Machine-learning estimates, not calculations

Crystal, Symmetry, System, Method, Remark, Result
ceria (ceric oxide), -, Ni_Ce-Te_O associate, estimated HSE06 hybrid DFT, shallow levels aren't counted, (2+/0) thermodynamic transition level above the valence band edge 1.58 eV
2H-WS2, P63/mmc, interstitial Cl next to interstitial Li, ML-predicted HSE06 hybrid DFT, -, E_bind for (Cl_i–Li_i)× formed from Cl_i′ + Li_i• (positive means attraction) 0.78 eV
rutile SnO2, P42/mnm, Ag on Sn's site next to Mg on Sn's site, surrogate HSE06 hybrid DFT, -, E_bind for (Ag_Sn–Mg_Sn)′′′′ formed from Ag_Sn′′ + Mg_Sn′′ (positive means attraction) -1 eV
zinc-blende indium monophosphide, "F-43m, cubic", Cd_In-Ga_P associate, ML-predicted HSE06 hybrid DFT, shallow levels aren't counted, (-/2-) thermodynamic transition level above the valence band edge 1.26 eV
wurtzite gallium mononitride, "P6_3mc, hexagonal", As_Ga-F_i associate, surrogate HSE06 hybrid DFT, shallow levels aren't counted, (+/-) thermodynamic transition level above the valence band edge 2.81 eV
alpha-Al2O3, R-3c, Ta on Al's site next to interstitial N, ML-predicted HSE06 hybrid DFT, shallow levels aren't counted, (0/-) thermodynamic transition level above the valence band edge 6.45 eV
zincite (zinc monoxide), -, Al_Zn-Sc_Zn associate, ML-predicted HSE06 hybrid DFT, -, E_bind for Fermi energy at mid-gap (positive means attraction) -0.45 eV
sinoite (disilicon dinitride oxide), -, Mg_Si-V_O associate, estimated HSE06 hybrid DFT, -, E_bind for Fermi energy at mid-gap (positive means attraction) 1.03 eV
polar orthorhombic hafnium(IV) oxide, "Pca2_1, orthorhombic", Ag_Hf-Mg_Hf associate, ML-HSE06 hybrid DFT, shallow levels aren't counted, (3-/4-) thermodynamic transition level above the valence band edge 2.23 eV
2H-WSe2, P63/mmc, B on W's site next to interstitial O, estimated HSE06 hybrid DFT, shallow levels aren't counted, (0/-) thermodynamic transition level above the valence band edge 0.31 eV
zirconium(IV) silicate, "I4_1/amd, tetragonal", Mn_Zr-Ti_Zr associate, estimated HSE06 hybrid DFT, -, E_bind for (Mn_Zr–Ti_Zr)′′′ formed from Mn_Zr′′ + Ti_Zr′ (positive means attraction) -0.45 eV
4H-carborundum, "P6_3mc, hexagonal", Ag_Si-B_Si associate, ML-estimated HSE06 hybrid DFT, -, E_bind for Fermi energy at the valence band edge (positive means attraction) 0.8 eV